Learned estimates of DFT results for real and hypothetical materials (not calculations):

formula	functional	remark	work of separation per unit area [J/m²]
Bi2Ru2O7(110) (Fd-3m) on top of HfB2(11-20) (P6/mmm)	ML-r2SCAN+rVV10	this method failed a lab check	3.61
Nb5Si3(110) (I4/mcm) on top of VN(100) (Fm-3m)	ML-r2SCAN+rVV10	this method failed a lab check	2.97
Au(111) (Fm-3m) on top of CdSe(11-20) (P6_3mc)	ML-r2SCAN+rVV10	this method failed a lab check	0.87
PrH2(111) (Fm-3m) on top of HfGe2(021) (Cmcm)	ML-r2SCAN+rVV10	this method failed a lab check	1.65